Machine-learning estimates for real and hypothetical materials.

Calculations on Y4Ni3ZrO14 in Pmna with ML-r²SCAN+U+rVV10 yield a total magnon bandwidth W_mag of 34 meV.

Calculations on Sn3GeW4O16 in R3, #146 with ML-DFT-r2SCAN yield an estimated V(∂E_g^dir/∂V) of 3.86 eV.